Calculated results with some random noise added

At the approximate HSE06 level, H migration by the interstitial mechanism in ZnTe [F-43m] (zinc-blende, charge -1) shows a barrier to long-range migration in three dimensions of 1 eV.
At the approximate r²SCAN level, interstitial Mg (Mg_{i}) diffusion in cuprite Cu2O [No. 224] (q = +2) (remark: The lowest form's or the saddle's largest moves, in the smaller cell and then in HSE06, add up to over 0.8 Å, so HSE06's value is less sure) shows a barrier to long-range migration in three dimensions of 0.64 eV.
According to approximate HSE06, La migration by the interstitial mechanism in WSe2 [P63/mmc] (bulk 2H, charge +3) (remark: r2SCAN's barrier changed by -0.38 eV from the smaller supercell to the larger, so it may not be converged in the cell's size) has an energy barrier for migration within the (0 0 1) plane of 2.09 eV.
According to approximate r²SCAN, interstitial N (N_{i}) diffusion in bixbyite In2O3 [No. 206] (q = +3) has a barrier to long-range migration in three dimensions of 0.66 eV.
At the approximate r²SCAN level, diffusion of O-site C via O vacancies in rutile GeO2 [No. 136] (q = 0, unpaired electrons: 2) (remark: In HSE06 the form with 0 unpaired electrons is 0.08 eV lower, and its own barrier is 2.84 eV) shows a barrier to long-range migration in three dimensions of 2.36 eV.
At the approximate r²SCAN level, diffusion of Cd-site Ti via Cd vacancies in zinc blende CdTe [No. 216] (q = 0) shows a barrier to long-range migration in three dimensions of 1.28 eV.
According to approximate r²SCAN, As migration by the interstitial mechanism in ZrSiO4 [I41/amd] (zircon-type, charge +3) has a migration barrier along [0 0 1] of 1.38 eV.
At the approximate r²SCAN level, Pt migration by the interstitial mechanism in YOF [R-3m] (rhombohedral, charge +2) (remark: In r2SCAN the search met a form with two or more host atoms on other elements' sites, 2.5 eV under the path's top; The r2SCAN search in 96 sites also met a path whose top is at only about 2.0 eV) shows an energy barrier for migration within the (0 0 1) plane of 2.68 eV.
According to approximate HSE06, vanadium migration by the interstitial mechanism in Al2O3 [C2/m] (θ-phase, charge +2, unpaired electrons: 3) (remark: r2SCAN's barrier changed by +0.36 eV from the smaller supercell to the larger, so it may not be converged in the cell's size; By the program's test, r2SCAN's top is a crossing of two electronic states, and not a smooth saddle) has a migration barrier along [0 1 0] of 0.81 eV.
According to approximate r²SCAN, Cr migration by the interstitial mechanism in GaSb [F-43m] (zinc-blende, charge +1, unpaired electrons: 5) has a barrier to long-range migration in three dimensions of 0.41 eV.